A fitted model's guesses (not simulated directly)

Calculations on PdSn₄ deposited on AlN(000-1) with ML-r²SCAN with HSE06 band edges (remark: this method failed a lab check) yield an n-type Schottky barrier of 3.0 eV.
With ML-r²SCAN+rVV10 with HSE06 band edges, we obtain for Pt₃Sn(111) on calcite-structured MgCO₃(10−14) an n-type Schottky barrier of 3.3 eV.
Calculations on a neutral vacancy on the Mn sublattice in Mn₃V₂₀B₆ (Fm-3m, cubic) (at the Mn-rich extreme) with ML-DFT (r2SCAN) yield a formation energy E_f of 2.4 eV.
With ML-DFT (r2SCAN), we obtain for the molybdenum diphosphide (20-1) surface (C2/m, monoclinic) a surface energy γ of 1.2 J m⁻².
With ML-r²SCAN+rVV10, we obtain for amorphous Si61Mg21Hf18 oxide (remark: a learned potential made the glass) an E-modulus of 87 GPa.
Calculations on P63/mmc Ta2AlC(0001) on Cmcm ZrGe2(010) with ML-r²SCAN+rVV10 (remark: this method failed a lab check) yield an ideal work of separation of 4.7 J m⁻².
With ML-r²SCAN+rVV10 with HSE06 band edges, we obtain for Fm-3m PbF2(110) on I-4m2 KGa3(110) a valence-band edge of PbF₂ above that of KGa₃ of -4.0 eV.
Calculations on Cu₃Bi (P321, trigonal) with ML-r²SCAN, quasi-harmonic to first order yield an α_V/3 at 300 K (r2SCAN) of 22 ppm/°C.